{"formula": "ScTiB4Ir6", "sg": "P4/nmm, No. 129", "case": "(103) slab", "xc": "an ML model of the study of adsorption in HSE06 (starting from r2SCAN's structures)", "DFT-HSE06 adsorption energy of atomic sulfur [eV]": -2.54}